Estimated by a model fitted to DFT

estimated r2SCAN+rVV10 gives a film of cubic LaCd (110) on tetragonal Ta2B (001) a work of separation of 2.68 J m⁻².

estimated r2SCAN+rVV10 predicts that F-43m AlAs(100) on F-43m CdS(100) has a work of separation of 2.41 J m⁻².

estimated r2SCAN+rVV10 predicts that a film of bcc Na (110) on tetragonal AlInAs2 (100) [zincblende (110)] (remark: this method failed a lab check: work of separation) has a work of separation of 1.04 J m⁻².

estimated r2SCAN+rVV10 gives a film of tetragonal Mo5Si3 (110) on hexagonal ZrNi3 (10-11) a work of separation of 4.94 J m⁻².

estimated r2SCAN+rVV10 predicts that a film of cubic Xe (100) on orthorhombic AlGaN2 (010) [wurtzite (10-10)] has a work of separation of 0.24 J m⁻².

estimated r2SCAN+rVV10 predicts that a film of tetragonal TaO2 (110) on tetragonal CoPt (001) has a work of separation of 2.47 J m⁻².

estimated r2SCAN+rVV10 predicts that a film of AlB2-type ThNi2 (0001) on hexagonal Zr (10-10) has a work of separation of 4.51 J m⁻².

estimated r2SCAN+rVV10 gives a film of tetragonal InGaAs2 (100) [zincblende (110)] on cubic LiI (110) a work of separation of 0.6 J m⁻².

estimated r2SCAN+rVV10 predicts that a film of monoclinic Hf2Te (001) on hexagonal YCu5 (10-10) has a work of separation of 1.61 J m⁻².

estimated r2SCAN+rVV10 gives a film of orthorhombic HfTe5 (010) on orthorhombic CrB (111) a work of separation of 0.8 J m⁻².

estimated r2SCAN+rVV10 gives a film of orthorhombic Y3Ge5 (011) on B20 PdGa (100) a work of separation of 1.86 J m⁻².

estimated r2SCAN+rVV10 predicts that a film of L12 ThRh3 (100) on cubic NaCl (100) (remark: this method failed a lab check: work of separation) has a work of separation of 0.78 J m⁻².

estimated r2SCAN+rVV10 gives I4/mmm Rb2HgO2(001) on R-3m RbDyO2(0001) a work of separation of 0.42 J m⁻².

estimated r2SCAN+rVV10 gives Zr(0001) on Si-ended Mo3Si(110) (A15 structure) (remark: this method has passed no lab check, and failed one on pairs that react) a work of separation of 4.11 J m⁻².

estimated r2SCAN+rVV10 gives a film of orthorhombic SrNbO3 (101) on cubic SrTiO3 (100) (remark: this method failed a lab check: work of separation) a work of separation of 3.28 J m⁻².

estimated r2SCAN+rVV10 predicts that I4/mcm Ta2Ni(110) on R-3m RbPrSe2(0001) (remark: this method failed a lab check: work of separation) has a work of separation of 0.57 J m⁻².

estimated r2SCAN+rVV10 predicts that a film of hexagonal Ti2AlC (0001) on trigonal MgO2H2 (0001) (remark: this method failed a lab check: work of separation) has a work of separation of 0.94 J m⁻².

estimated r2SCAN+rVV10 gives a film of SiC (110) [F-43m] on cubic SnF3 (110) a work of separation of 2.8 J m⁻².

estimated r2SCAN+rVV10 gives a film of tetragonal NbPd3 (001) on CsCl-type NdCd (110) a work of separation of 3.1 J m⁻².

estimated r2SCAN+rVV10 gives a film of orthorhombic IrGe (101) on tetragonal W2B (101) a work of separation of 4.3 J m⁻².

estimated r2SCAN+rVV10 predicts that Ccce AuSn4(001) on P63/mmc Tl(10-11) has a work of separation of 0.92 J m⁻².

estimated r2SCAN+rVV10 predicts that a film of fcc Pb (110) on monoclinic As2Se3 (010) (remark: this method failed a lab check: work of separation) has a work of separation of 0.41 J m⁻².

estimated r2SCAN+rVV10 predicts that the Os (0001)/MoO2 (−101) interface (remark: this method has passed no lab check, and failed one on pairs that react) has a work of separation of 1.58 J m⁻².

estimated r2SCAN+rVV10 gives a film of rhombohedral Ni3S2 (01-12) on L12 HfIr3 (110) a work of separation of 4.56 J m⁻².

estimated r2SCAN+rVV10 gives a film of TiSi2-type RuAl2 (001) on tetragonal BiOBr (001) a work of separation of 0.38 J m⁻².

estimated r2SCAN+rVV10 predicts that a film of hexagonal MoTe2 (0001) on cubic K2Se (111) has a work of separation of 0.24 J m⁻².

estimated r2SCAN+rVV10 gives a film of rhombohedral LiPb (11-20) on tetragonal Ba2SnO4 (001) (remark: this method failed a lab check: work of separation) a work of separation of 0.75 J m⁻².

estimated r2SCAN+rVV10 predicts that Fd-3m LuIr2(110) on R-3c IrF3(01-12) (remark: this method failed a lab check: work of separation) has a work of separation of 2.82 J m⁻².

estimated r2SCAN+rVV10 predicts that a film of D8m V5Si3 (100) on hexagonal Nb2AlC (10-10) has a work of separation of 3.14 J m⁻².

estimated r2SCAN+rVV10 gives a film of tetragonal CoGa3 (100) on hexagonal CuS (0001) a work of separation of 1.47 J m⁻².

estimated r2SCAN+rVV10 predicts that a film of tetragonal CaO2 (001) on tetragonal Ba3SiO5 (001) has a work of separation of 0.69 J m⁻².

estimated r2SCAN+rVV10 gives a film of hexagonal LiPd (10-11) on rhombohedral Sb2TeSe2 (0001) (remark: this method failed a lab check: work of separation) a work of separation of 1.26 J m⁻².